Learned estimates of DFT results for real and hypothetical materials.

| Formula | Space group | Theory | Remark | Result |
|---|---|---|---|---|
| S38H34Br2P2Pd | No. 2 | ML-r2SCAN+rVV10 shifted to the HSE06 gap | - | estimated absorption edge offset above Eg 0.148 eV |
| V2Mn2Si2C | No. 12 | ML-r2SCAN | - | elastic constant C44 136.4 GPa |
| TiSi7 | No. 83 | ML-r2SCAN | - | D_calc 2.76 g/cc |
| NaMg2AlTe4 | No. 7 | ML-r2SCAN+rVV10 | - | atomic volume 33.5 Å^3/atom |
| Hf(SeO4)2 | No. 164 | ML-r2SCAN+rVV10 | - | hole eff. mass (ab plane) 6.8 m₀ |
| DyAl2Au | No. 51 | ML-r2SCAN | 4f moments left out | net magnetization 0.000 μB/atom |
| BaMnTaN3 | No. 9 | ML-r2SCAN | - | c-axis hole effective mass 3.8 m₀ |
| SrFe3O4 | No. 40 | ML-PBEsol+U | - | largest thin-film piezoelectric coefficient e31,f 1.20 C/m² |